# Predictions of a model fitted to DFT for materials that may not exist

We ran ML-r2SCAN+rVV10 on glassy Ta5Si4O (2.637 g/cc) (remark: a learned potential made the glass) and found that its Young's modulus is 212 GPa.
We ran ML-r2SCAN+rVV10 on glassy gallium silicon zinc titanium oxide (Ga0.36Si0.31Zn0.18Ti0.15O1.64) (remark: a learned potential made the glass) and found that its Young's modulus is 85 GPa.
We ran ML-DFT-r2SCAN on a-Co-B-Ta-Cu (8 at.% B, 8 at.% Ta and 3 at.% Cu, balance Co) (remark: a learned potential made the glass; the modulus is about 15% above a fully relaxed glass's) and found that its Young's modulus is 163 GPa.
We ran ML-r2SCAN+rVV10 on amorphous Ga92Hf8 oxide (remark: a learned potential made the glass) and found that its Young's modulus is 121 GPa.
We ran ML-r2SCAN+rVV10 on amorphous Si82Na12Al6 oxide (remark: a learned potential made the glass) and found that its Young's modulus is 64 GPa.
We ran ML-r2SCAN+rVV10 on amorphous Ge69Sc31 oxide (remark: a learned potential made the glass) and found that its Young's modulus is 79 GPa.
When glassy La-doped Y2O3 (7 cation % La) is calculated with ML-r2SCAN+rVV10 (remark: a learned potential made the glass), the Young's modulus is 107 GPa.
We ran ML-r2SCAN+rVV10 on glassy Se-As-S (18 at.% As and 11 at.% S, balance Se) (remark: a learned potential made the glass) and found that its Young's modulus is 12.4 GPa.
When a-Fe-Co-B (17 at.% Co and 13 at.% B, balance Fe) is calculated with ML-DFT-r2SCAN (remark: a learned potential made the glass; the modulus is about 15% above a fully relaxed glass's), the Young's modulus is 162 GPa.
We ran ML-r2SCAN+rVV10 on glassy As-Se-W-S (27 at.% Se, 20 at.% W and 10 at.% S, balance As) (remark: a learned potential made the glass) and found that its Young's modulus is 36.2 GPa.
When a-Nb-Si-P (23 at.% Si and 12 at.% P, balance Nb) is calculated with ML-DFT-r2SCAN (remark: a learned potential made the glass; the modulus is about 15% above a fully relaxed glass's), the Young's modulus is 183 GPa.
When glassy aluminum lithium tantalum oxide (Al0.59Li0.28Ta0.13O1.35) is calculated with ML-r2SCAN+rVV10 (remark: a learned potential made the glass), the Young's modulus is 120 GPa.
When amorphous Te31Ge26La25Ti18 oxide is calculated with ML-r2SCAN+rVV10 (remark: a learned potential made the glass), the Young's modulus is 64 GPa.
We ran ML-r2SCAN+rVV10 on amorphous Cr77Hf23 oxide (remark: a learned potential made the glass) and found that its Young's modulus is 54 GPa.
We ran ML-r2SCAN+rVV10 on amorphous Fe83Sr17 oxynitride with 45% N (remark: a learned potential made the glass) and found that its Young's modulus is 95 GPa.
When glassy SiAlBSrON (23.2 at.% Si, 6 at.% Al, 5.6 at.% B, 5.2 at.% Sr, 42 at.% O and 18 at.% N) is calculated with ML-r2SCAN+rVV10 (remark: a learned potential made the glass), the Young's modulus is 95 GPa.
When amorphous Sc72Si22B6 oxide is calculated with ML-r2SCAN+rVV10 (remark: a learned potential made the glass), the Young's modulus is 114 GPa.
When amorphous B49H29N17C5 at 2.038 g/cm³ is calculated with ML-r2SCAN+rVV10 (remark: a learned potential made the glass), the Young's modulus is 190 GPa.
When glassy Se-Hf-As (21 at.% Hf and 16 at.% As, balance Se) is calculated with ML-r2SCAN+rVV10 (remark: a learned potential made the glass), the Young's modulus is 29.2 GPa.
When glassy zirconium lanthanum phosphorus oxide (Zr0.56La0.24P0.2O1.98) is calculated with ML-r2SCAN+rVV10 (remark: a learned potential made the glass), the Young's modulus is 97 GPa.
We ran ML-r2SCAN+rVV10 on glassy YHfON (23.6 at.% Y, 17.8 at.% Hf, 33.4 at.% O and 25.2 at.% N) (remark: a learned potential made the glass) and found that its Young's modulus is 124 GPa.
When glassy S-Te-Si (28 at.% Te and 8 at.% Si, balance S) is calculated with ML-r2SCAN+rVV10 (remark: a learned potential made the glass), the Young's modulus is 13.9 GPa.
We ran ML-r2SCAN+rVV10 on amorphous Al58Si42 oxynitride with 85% N (remark: a learned potential made the glass) and found that its Young's modulus is 233 GPa.
When a-Co-Nb-B (19 at.% Nb and 11 at.% B, balance Co) is calculated with ML-DFT-r2SCAN (remark: a learned potential made the glass; the modulus is about 15% above a fully relaxed glass's), the Young's modulus is 166 GPa.